{"formula": "orthorhombic Zn3CdSe4", "sg": "Pbcm, #57", "xc": "ML-PBEsol+U", "electronic permittivity": 6.79}
{"formula": "tetragonal LiCd2InS4", "sg": "I-42m, #121", "case": "point defect Sn_In", "xc": "ML-r²SCAN+rVV10 with HSE06 band edges", "remark": "further charges may be stable", "transition level above valence band (0/-1) [eV]": 2.42}
{"formula": "monoclinic SrWON2", "sg": "Pc, #7", "case": "neutral point defect V_O, O-rich conditions", "xc": "ML-DFT-r2SCAN", "formation energy [eV]": 4.83}
{"formula": "P63/mmc Ti3AlC2(0001) on Pm-3m SrTiO3(100)", "xc": "ML-r²SCAN+rVV10", "remark": "this method failed a lab check", "work of separation [J/m²]": 3.20}
{"formula": "single-layer zirconium trisulfide/iridium oxide (110)", "xc": "ML-r²SCAN+rVV10", "unrelaxed work of separation [J/m²]": 0.80}
{"formula": "orthorhombic CoTiGeO5 (101)", "sg": "Pnnm, #58", "xc": "ML-r²SCAN+U", "ionization energy [eV]": 6.14}
{"formula": "Zr2Ni/c-BN(001) interface", "xc": "ML-r²SCAN with HSE06 band edges", "remark": "this method failed a lab check", "electron barrier [eV]": 3.47}
{"formula": "palladium ditelluride/cadmium sulfide (0001) interface", "xc": "ML-r²SCAN with HSE06 band edges", "remark": "this method failed a lab check", "electron barrier [eV]": 0.45}
{"formula": "GaAs0.6875Sb0.3125/Al0.4375Ga0.5625As on AlAs(001)", "xc": "ML-HSE06 + SOC", "remark": "this method failed a lab check", "hole barrier from the first layer into the second [eV]": 0.72}
{"formula": "two-layer NbTe4I", "xc": "ML-r²SCAN+rVV10", "remark": "this method failed a lab check", "work of separation [J/m²]": 0.284}
{"formula": "rhombohedral NiMn2TeO6", "sg": "R3, #146", "xc": "ML-r²SCAN+U", "shear modulus [GPa]": 63}
{"formula": "monoclinic CsMo2O2(PO4)(P2O7)", "sg": "P2/c, #13", "xc": "ML-DFT-HSE06", "predicted band gap [eV]": 3.07}
{"formula": "hexagonal Hf3Al3C5(0001) covered by orthorhombic Nb3B4(001)", "xc": "ML-r²SCAN+rVV10", "remark": "this method failed a lab check", "work of separation [J/m²]": 3.52}
{"formula": "triclinic C9H14O4S", "sg": "P-1, #2", "xc": "ML-r²SCAN+rVV10", "shear modulus [GPa]": 5.7}
{"formula": "indium arsenide/In0.5625Ga0.4375As0.25Sb0.75 heterojunction (substrate: In0.25Al0.75Sb(001))", "xc": "ML-HSE06 + SOC", "remark": "this method failed a lab check", "hole barrier from the first layer into the second [eV]": -0.36}
{"formula": "amorphous Zr0.8Ge0.2O2 on 4H-SiC", "xc": "ML-r²SCAN with hybrid band edges", "remark": "a learned potential made the glass; this method failed a lab check", "electron barrier [eV]": 0.55}
{"formula": "cubic AlBe (310)", "sg": "Pm-3m, #221", "xc": "ML-DFT-PBEsol", "work function [eV]": 4.28}
{"formula": "monoclinic W2Se3S4 (010)", "sg": "C2, #5", "xc": "ML-r²SCAN+rVV10", "ionization energy [eV]": 5.31}
{"formula": "cubic Mg2Ge", "sg": "Fm-3m, #225", "case": "point defect Li_Mg, under the most favorable growth conditions for the defect", "xc": "ML-r²SCAN with HSE06 band edges", "remark": "further charges may be stable", "formation energy with Fermi level in mid gap [eV]": 0.04}
{"formula": "two-layer SnTeS", "xc": "ML-r²SCAN+rVV10", "remark": "this method failed a lab check", "work of separation [J/m²]": 0.267}
{"formula": "rhombohedral RbLaSeO", "sg": "R3m, #160", "case": "T/K = 300", "xc": "ML-r²SCAN+rVV10", "isotopically pure lattice thermal conductivity [W/(m K)]": 3.5}
{"formula": "Rh(111) on B-ended MoB2(0001) (rhombohedral MoB2 structure)", "xc": "ML-r²SCAN+rVV10", "remark": "this method failed a lab check", "work of separation [J/m²]": 4.46}
{"formula": "a-CaO-ZrO2-Al2O3 (26.6 mol% ZrO2 and 6.4 mol% Al2O3, balance CaO)", "xc": "ML-r²SCAN with HSE06's shift", "remark": "a learned potential made the glass; this method failed a lab check", "predicted Tauc gap [eV]": 5.19}
{"formula": "P63/mmc InSe(0001) on I-42d CuAlTe2(001)", "xc": "ML-r²SCAN+rVV10", "remark": "this method failed a lab check", "work of separation [J/m²]": 0.12}